Surrogate-model predictions for possibly hypothetical materials (not first-principles results)

When Ba3Co2O5 (space group Immm) is calculated with ML-r2SCAN meta-GGA, the bulk modulus is 94 GPa.
We ran ML-r2SCAN meta-GGA on SrMoO4 (space group Pbcn) and found that its bulk modulus is 61 GPa.
When CuTiPS5 (space group #2) is calculated with ML-r2SCAN+rVV10, the bulk modulus is 25.2 GPa.
We ran ML-r2SCAN meta-GGA on BaSr2ZnGa6Pt4 (space group #160) and found that its bulk modulus is 73 GPa.
When Ba2SiN2 (space group #186) is calculated with ML-r2SCAN meta-GGA, the bulk modulus is 47.2 GPa.
We ran ML-r2SCAN meta-GGA on Zr14Ta7NbBi2 (space group #59) and found that its bulk modulus is 116 GPa.
We ran ML-r2SCAN meta-GGA on BaAu4Zn6 (space group P-6m2) and found that its bulk modulus is 87 GPa.
We ran ML-r2SCAN meta-GGA on Mn3ON (space group #221) and found that its bulk modulus is 137 GPa.
When Ti4GaC2 (space group #194) is calculated with ML-r2SCAN meta-GGA, the bulk modulus is 156 GPa.
When NaAg3HfSe4 (space group #215) is calculated with ML-r2SCAN+rVV10, the bulk modulus is 31.9 GPa.
When Sr15La2Lu3Rh5O30 (space group #2) is calculated with ML-r2SCAN meta-GGA, the bulk modulus is 117 GPa.
We ran ML-r2SCAN meta-GGA on ThHf5N5 (space group C2/m) and found that its bulk modulus is 222 GPa.
We ran ML-r2SCAN meta-GGA on Bi2MoO5 (space group Cmmm) and found that its bulk modulus is 150 GPa.
When MgTi4C5 (space group Amm2) is calculated with ML-r2SCAN+rVV10, the bulk modulus is 209 GPa.
We ran ML-r2SCAN meta-GGA on Sr5PdAg2 (space group #55) and found that its bulk modulus is 24.8 GPa.
When YTi2O5 (space group #15) is calculated with ML-r2SCAN+U, the bulk modulus is 163 GPa.